Learned estimates of DFT results for materials that may not exist

| compound | theory | remark | static relative permittivity εr |
|---|---|---|---|
| Zn0.68Mg0.16Sn0.08Al0.08O1.12 glass | ML-r2SCAN | a learned potential made the glass | 11.9 |
| Zn0.42Sn0.34Ga0.24O1.46 glass | ML-r2SCAN | a learned potential made the glass | 13.8 |
| Si0.67Mg0.33O1.67 glass | ML-r2SCAN | a learned potential made the glass | 5.72 |
| P0.2Te0.1Se0.7 glass | ML-r2SCAN | a learned potential made the glass | 12.5 |
| amorphous Sb31Zr11Se46Sn12 | ML-r2SCAN | a learned potential made the glass | 33.8 |
| Sn0.57Ge0.43O2 glass | ML-r2SCAN | a learned potential made the glass | 11.7 |
| P0.69La0.2In0.11OxNy glass (N/(N+O) = 0.12) | ML-r2SCAN | a learned potential made the glass | 8.9 |
| Ta0.63Y0.37O2.13 glass | ML-r2SCAN | a learned potential made the glass | 19.0 |
| Si0.36Ca0.36Ge0.28O1.64 glass | ML-r2SCAN | a learned potential made the glass | 8.2 |
| Ga0.49Si0.19Zn0.16Ge0.16O1.595 glass | ML-r2SCAN | a learned potential made the glass | 9.2 |
| Al0.47Ba0.29Si0.24OxNy glass (N/(N+O) = 0.16) | ML-r2SCAN | a learned potential made the glass | 10.1 |
| Ca0.61Al0.39O1.195 glass | ML-r2SCAN | a learned potential made the glass | 11.4 |
| Mg0.58Hf0.42OxNy glass (N/(N+O) = 0.21) | ML-r2SCAN | a learned potential made the glass | 15.9 |
| Ga43Ge45Te12 glass | ML-r2SCAN | a learned potential made the glass | 20.7 |
| Ge38S9Se53 glass | ML-r2SCAN | a learned potential made the glass | 10.6 |
| Nb0.45Ti0.3Hf0.25O2.225 glass | ML-r2SCAN | a learned potential made the glass | 23.4 |